La0.38Ti0.36Si0.26O1.81 glass was studied in ML-r2SCAN+rVV10 (remark: a learned potential made the glass), where its Young's modulus equals 87 GPa.

Sn2Sr3O7 in Cmmm, #65 was studied in ML-HSE06, where its predicted band gap equals 3.87 eV.

Within ML-r²SCAN, dilute-limit Al incorporation in fcc cobalt metal is found to have a heat of solution from its element of -0.96 eV.

The (01-14) surface of Bi3Au2La5Sb2 in P-3m1, #164 was studied in an ML model of the study of adsorption in HSE06+D4 (starting from r2SCAN's structures), where its adsorption energy of OH by HSE06+D4 equals -1.79 eV.

Within ML-HSE06, on the structure from r2SCAN+rVV10, PbTi3O8 in C222, #21 is found to have an electronic permittivity in HSE06 of 5.31.

A neutral Ni vacancy in Ni2Si3 in Cm (Ni-rich) was studied in ML-r²SCAN, where its defect formation energy equals 1.93 eV.

Within ML-r2SCAN+rVV10, a Ni (111) coating on MnP-structured PtSi (210) (remark: this method failed a lab check) is found to have a work of separation of 3.28 J/m².

AsZn3Al4 in P4/mmm, #123 was studied in ML-r²SCAN, where its bulk modulus equals 84 GPa.

BaSr2Be6As6 in P-31m was studied in ML-r²SCAN, where its predicted band gap equals 0.65 eV.

SrGeSiP3 in Cm, #8 was studied in ML-r²SCAN, where its mean linear thermal expansion at 300 K equals 9.7 ppm/K.

1L-PtS2 in contact with Ti3C2Cl2 was studied in ML-r2SCAN+rVV10 with HSE06 band edges (remark: this method failed a lab check), where its electron barrier equals 0.45 eV.

Within ML-r2SCAN+rVV10, Ba2CaIn2P4 in C2/m is found to have a hole mass of 0.67 m_e.

Within ML-r²SCAN, In4GeAs2Se in P-1, #2 (remark: without LO-TO splitting) is found to have a top optical phonon of 239 cm-1.

Within ML-r2SCAN+rVV10 with HSE06 band edges, I41/amd Mo2N(001) on Pa-3 RuS2(100) (remark: this method failed a lab check) is found to have an electron barrier of 0.16 eV.

Zn3Pt2Mg2 in C2/m, #12 was studied in ML-r²SCAN, where its energy of formation equals -0.57 eV/atom.

GaIn2LiF6 in Fm-3m, #225 was studied in ML-HSE06, where its predicted band gap equals 3.90 eV.

Within ML-r²SCAN, Ra4OF6 in Cc, #9 is found to have an electronic permittivity by r2SCAN of 2.55.

Within ML-PBEsol, Sc3Y2S4 in P-3m1, #164 is found to have a phonon-limited resistivity at 300 K of 58 μΩ cm.

Iron at the samarium position in SmOH in P4/nmm, #129 was studied in ML-r2SCAN with HSE06 band edges (remark: further charges may be stable; 4f levels left out), where its transition level above valence band (+1/0) equals 0.95 eV.

Within ML-r2SCAN+rVV10, the YSi2 (10-10) (P6/mmm)/In4Se3 (010) (Pnnm) interface (remark: this method failed a lab check) is found to have a work of separation of 0.43 J/m².

Within ML-r²SCAN, Co2YSi2 in I4/mmm, #139 is found to have a plasma energy in r2SCAN of 4.05 eV.

Sc4V4SiTe7Ru in Pbam, #55 was studied in ML-r2SCAN+rVV10, where its energy of formation equals -0.94 eV/atom.

Ta5B6 on 4H-SiC(0001) was studied in ML-r2SCAN with HSE06 band edges (remark: this method failed a lab check), where its electron barrier equals 1.06 eV.

Within ML-r²SCAN, the interchange of one Cu atom and one Ni atom in MnCu8Ni2 in C2/m, #12 (charge: 0) is found to have an energy to exchange two nearby atoms of -0.12 eV.

the junction between β-(Al0.125Ga0.875)2O3 and β-(In0.25Ga0.75)2O3 on β-In0.25Ga1.75O3(010) was studied in an ML model of a dielectric-dependent hybrid + spin-orbit coupling (remark: this method failed a lab check), where its electron barrier from the first layer into the second equals -0.63 eV.

Within ML-r2SCAN+rVV10, the (101) surface of CsScTe2O6 in Pnma, #62 is found to have an ionization energy of 5.12 eV.

monolayer WSSe (S side down) on Pd(111) was studied in ML-r2SCAN+rVV10, where its unrelaxed work of separation equals 1.32 J/m².

Within ML-HSE06 on a learned potential's paths, scandium vacancy hopping in scandium sesquioxide in Fddd, #70 (ion charge: 3, path: the easiest) is found to have a migration barrier of 1.87 eV.

A neutral vacant tungsten site in Te2CdW in P4/mmm, #123 (W-rich) was studied in ML-r2SCAN+rVV10, where its defect formation energy equals 0.07 eV.

ZrZn16Si7O32 in I-4, #82 was studied in ML-r²SCAN, where its mean electron mass equals 0.40 m_e.

Within ML-r2SCAN+rVV10 with HSE06 band edges, a MnTe (10-10) (P6_3/mmc)/LuPO4 (100) (I4_1/amd) stack is found to have a valence offset (film less substrate) of 3.87 eV.

Within ML-HSE06, Al0.46Si0.29La0.25O1.645 glass (remark: a learned potential made the glass) is found to have a predicted gap with tail states of 5.54 eV.